Crystal, Space group, System, Method, Remark, Result
In₀.₃₁₂₅Ga₀.₆₈₇₅As₀.₇₅Sb₀.₂₅–InₓAl₁₋ₓAs (x = 0.25) heterointerface (substrate: In₀.₆₂₅Al₀.₃₇₅As(001)), -, -, ML-HSE06 + spin-orbit coupling, this method failed a lab check, Ev(In₀.₃₁₂₅Ga₀.₆₈₇₅As₀.₇₅Sb₀.₂₅) - Ev(In₀.₂₅Al₀.₇₅As) 0.55 eV
rhombohedral BaTiO₃(112̄0) covered by tetragonal CrO₂(101), -, -, ML-r2SCAN+rVV10 with HSE06 band edges, this method failed a lab check, electron Schottky barrier 1.50 eV
HgGa₂Te₄ (mercury gallium telluride), I4̄, (100) slab, ML-r2SCAN+rVV10, -, IP 5.43 eV
La₃Ga₅O₁₂ (lanthanum gallium garnet), Ia3̄d, (110) slab, ML-r2SCAN meta-GGA, -, IP 5.83 eV